formula; symmetry; method; elastic modulus c13 [GPa]
AlGa2Pd4Sc; R-3m; ML-r²SCAN; 109
AlTh2; I4/mcm; ML-r²SCAN; 52